Estimated by a model fitted to DFT

Within ML-r²SCAN+rVV10, a Ruddlesden-Popper Ba2ZrS4 (001)/orthorhombic RuSb2 (010) stack is found to have an interfacial work of separation of 0.5 J/m^2.
Within ML-r²SCAN+rVV10, a cubic CoSi2 (111)/trigonal BaMg2Bi2 (0001) stack (remark: this method failed a lab check: work of separation) is found to have an interfacial work of separation of 1.2 J/m^2.
Within ML-r²SCAN+rVV10, a hexagonal PtSn (10-10)/tetragonal Mn3Ga (001) stack is found to have an interfacial work of separation of 2.4 J/m^2.
Within ML-r²SCAN+rVV10, I-42d CdGeAs2(101) on F-43m GaSb(100) is found to have an interfacial work of separation of 0.8 J/m^2.